Estimates for ideal, clean interfaces

| Formula | Method | Ideal work of separation [J m⁻²] |
|---|---|---|
| Cmcm CaAg(010) on C2/m CoGe(110) | ML-estimated r2SCAN+rVV10 | 2.1 |